Estimated by a model fitted to DFT

ML-predicted r2SCAN+rVV10 run on cubic Au(111)/cubic VN(100) finished: work of separation = 1.38 J/m^2
ML-predicted r2SCAN+rVV10 run on hexagonal Nb₃S₄(10-10)/tetragonal TaAs(001) finished: work of separation = 2.55 J/m^2
ML-predicted r2SCAN+rVV10 run on cubic LiGa(111)/monoclinic Hf₂Te(001) finished: work of separation = 0.78 J/m^2
ML-predicted r2SCAN+rVV10 run on Fd-3m La2Sn2O7(100) on I41/amd TiO2(112) finished: work of separation = 1.46 J/m^2